Learned estimates of DFT results.

When the ScAu/3C-SiC(110) metal-semiconductor junction is calculated with ML-r2SCAN meta-GGA, the interface energy per unit area is 1.65 J/m².